Estimates for ideal, clean interfaces

Q: What does estimated r2SCAN+rVV10 give for PdCu₃(111) [Pm3̄m] on top of Fe₂O₃(0001) [R3̄c] (remark: this method failed a lab check: work of separation)?
A: The work of separation is 1.77 J/m².

Task: estimate the estimated r2SCAN+rVV10 result for Im-3m Nb(111) on Cmcm LaRh(010).
Answer: work of separation 2.47 J/m²

Q: What does estimated r2SCAN+rVV10 give for LaAlO₃(011̄2) [R3̄c] on top of Mg₂Si(111) [Fm3̄m]?
A: The work of separation is 1.2 J/m².

Task: estimate the estimated r2SCAN+rVV10 result for Yb(100) [Fm3̄m] on top of MgO₂H₂(0001) [P3̄m1] (remark: this method failed a lab check: work of separation).
Answer: work of separation 0.44 J/m²

Task: estimate the estimated r2SCAN+rVV10 result for Ta(100) [Im3̄m] on top of KHgF₃(100) [Pm3̄m] (remark: this method failed a lab check: work of separation).
Answer: work of separation 4.57 J/m²

Task: estimate the estimated r2SCAN+rVV10 result for ThOTe(001) [P4/nmm] on top of BaZnOS(001) [Cmcm].
Answer: work of separation 0.37 J/m²

Q: What does estimated r2SCAN+rVV10 give for Fe(110) [Im3̄m] on top of Cr₂AlC(101̄0) [P6₃/mmc]?
A: The work of separation is 3.09 J/m².

Q: What does estimated r2SCAN+rVV10 give for TiSi(001) [Pnma] on top of Ni₂In₃(0001) [P3̄m1]?
A: The work of separation is 2.02 J/m².